Predictions of a model fitted to DFT for real and hypothetical materials

When B₂Nd₉P₃Se₁₂ (No. 161) is calculated with ML-r2SCAN, quasi-harmonic to first order, the r2SCAN-calculated average linear thermal expansivity at T = 300 K is 12.5 ppm/°C.
When La9Al5Co3Te2Se21S (P3) is calculated with ML-DFT (r2SCAN), the direction-averaged coefficient of linear thermal expansion (CLTE) at 300 K is 11.4 ppm/°C.
We ran ML-DFT (r2SCAN) on Ba8Cu5Sn3W6 (P1) and found that its direction-averaged coefficient of linear thermal expansion (CLTE) at 300 K is 12.8 ppm/°C.
When Ba₆Ga₂Sn₃Zr (No. 156) is calculated with ML-DFT (r2SCAN), the direction-averaged coefficient of linear thermal expansion (CLTE) at 300 K is 15.3 ppm/°C.